Machine-learning estimates (not calculations):

Crystal, Symmetry, Method, Remark, Result
La2GeSi3, Imm2, ML-DFT-r2SCAN, -, imaginary part of the interband dielectric function at 0.5 eV 60
KRbNa2MgMnBr8, Pmn21, ML-r2SCAN+U+rVV10, -, bandgap calculated with spin–orbit coupling (SOC) 3.97 eV
YMn4Ga8, I4/mmm, ML-DFT-r2SCAN, -, DOS at E_F 0.397 per eV per atom
Na2Li4Ga3Tc3H18, C2/m, ML-DFT-r2SCAN, -, sub-bandgap reflectance 0.130
Ge/GaAs1−xPx (x = 0.6875) interface grown on GaP(001), -, ML-HSE06 + spin-orbit coupling, -, predicted E_g(GaAs0.3125P0.6875) 1.86 eV
La3Co2Si3, C2/m, ML-DFT-r2SCAN, -, longitudinal sound velocity 4.59 km s⁻¹
Pd3AuGa4, I-4m2, ML-DFT-r2SCAN, -, T_Debye 264 K
Mn3VNi2Ge2, C2/c, ML-DFT-r2SCAN, -, vib. free energy (200 K) 15.1 meV per atom
Ca7La3Cu2Sb3O20, Pnma, ML-DFT-r2SCAN, -, vib. free energy (200 K) 43.8 meV per atom
ScTaMnInMoO10, I-4, ML-r2SCAN shifted to the HSE06 gap, -, optical anisotropy Δn in the long-wavelength limit 0.156
CaHfTeO6, P-31c, ML-DFT-r2SCAN, -, average longitudinal optical (LO) phonon energy 64.2 meV
Fm-3m Au(111) on Pnnm OsP2(001), -, ML-r2SCAN+rVV10 with HSE06 band edges, this method failed a lab check, E_F − E_v at the interface 0.54 eV